Surrogate-model predictions

Within estimated HSE06, a pair made of indium-site tantalum and indium-site cadmium (Ta(In)–Cd(In)) in bixbyite In2O3 [Ia-3] (remark: shallow levels aren't counted) is found to have a transition level below conduction band (+2/+1) of 2.47 eV.

A pair made of gallium-site phosphorus and gallium-site potassium (P(Ga)–K(Ga)) in beta-Ga2O3 was studied in ML-predicted HSE06 (remark: shallow levels aren't counted), where its transition level below conduction band (+2/+1) equals 3.34 eV.

Within ML-HSE06, a pair made of zirconium-site niobium and zirconium-site beryllium (Nb(Zr)–Be(Zr)) in monoclinic O2Zr [P2_1/c] (remark: shallow levels aren't counted) is found to have a transition level below conduction band (+2/+1) of 4.6 eV.

A pair made of aluminum-site rhenium and aluminum-site carbon (Re(Al)–C(Al)) in alpha-Al2O3 [R-3c] was studied in ML-HSE06 (remark: shallow levels aren't counted), where its transition level below conduction band (+5/+4) equals 7.68 eV.

Within ML-HSE06, As on O's site next to interstitial O in monoclinic HfO2 [P21/c] (remark: shallow levels aren't counted) is found to have a transition level below conduction band (-1/-3) of 2.24 eV.